| compound | symmetry | system | theory | remark | result |
|---|---|---|---|---|---|
| Ca4GeAs4 | #137 | missing arsenic atom (v_As), in the growth that favours it most | ML-r2SCAN with HSE06 band edges | further charges may be stable | formation energy with the Fermi level at midgap 0.8 eV |
| CuAlMo4S8 | F-43m | - | ML-r2SCAN and HSE06 | - | εs 11 |